formula  space group  system  theory  remark  result
SrSi3P2Ru3  I4/mmm  (101) surface  ML-r2SCAN meta-GGA  -  surface energy 1.4 J/m2
ordered Al$_{0.5}$Ga$_{4.5}$Sb(110) surface  Ibam, no. 72  -  an ML model of the study of adsorption in HSE06+D4 (starting from r²SCAN's structures)  -  adsorption energy of H by HSE06+D4 0.0 eV
1L WSi$_2$N$_4$ in contact with Sc (10$\bar{1}$0)  -  -  ML-r²SCAN+rVV10  -  unrelaxed work of separation 0.4 J/m²
amorphous Si67Sr24B9 oxynitride with 50% N  -  -  ML-r²SCAN+rVV10  a learned potential made the glass  Young's modulus 101 GPa
ordered Mg$_{0.25}$Cd$_{0.75}$Te  P$\bar{4}$3m, no. 215  antisite Cd on the Te sublattice (Cd$_{Te}$)  ML-DD-RSH-CAM  further charges may be stable  transition level above valence band (0/-1) 2.2 eV
AlO$_4$Pa  P$\bar{1}$, no. 2  temperature: 300  ML-r2SCAN meta-GGA  -  mean lattice thermal conductivity with one isotope of each element at 300 K by the Boltzmann equation in r2SCAN 7 W/(m K)
K$_6$Se$_4$Si$_3$Te$_8$Zn$_3$  P3, no. 143  -  ML-r²SCAN+rVV10  -  bulk modulus 22 GPa
natrite (soda ash)  -  (001) surface plane, from the bulk band edges  ML-HSE06 hybrid DFT  -  ionization potential 4.8 eV